Calculated results with some random noise added

At the approximate HSE06 level, substitutional Ga on the Si sublattice paired with Sc at a Si site in 4H-SiC (P63mc) shows a binding energy of the pair in charge state 0 of 0.46 eV.